Throughout this document, values are a machine-learned model's estimates of what the named functional would produce, not calculations or measurements. Some random noise has been added.

The short answer is that the estimated r2SCAN work of adhesion (energy per area to part the interface into relaxed surfaces, leaving the impurity where the energy is lower) for Ir(001)/Ga2O3(100) (β-gallia structure) with O at a coverage of 1.00 ML between film and substrate (remark: not checked against measurements) is 0.2 J/m².
The estimated r2SCAN+rVV10 result for the relaxed work of adhesion of a layer of Mo(110) on a substrate of rock salt-type CaO(110) with 1.2e15 atoms/cm² of F sandwiched between them (remark: this method failed a lab check: a work of adhesion's change between two substrates) is 1.6 J/m².
Estimated neutral-pair binding energy (positive when the pair is more stable than its separate neutral parts) for the product of an extra Zr atom between lattice sites falling into a vacancy on the Zn sublattice in crystalline InGaZnO4, with Ga and Zn ordered in rows (estimated HSE06): about 8.8 eV.
For the binding energy of the nearest-neighbour configuration of the Pt interstitial and the Sb_N substitutional defect in BN (F-43m) (remark: all defects neutral), estimated HSE06 yields 1.59 eV.
What does estimated HSE06 give for the interstitial trapping energy (energy before capture minus energy after, neutral charge states throughout) of the defect in germanium made by adding an extra Hf atom between lattice sites to a single Mg4V defect? 2.3 eV.
Estimated r2SCAN puts the interfacial segregation energy (energy at the preferred interface site, taking the semiconductor interior as zero) for an extra Au atom between lattice sites in the interfacial region of Ir/Si(110) (remark: an idealized interface) at -2.5 eV.
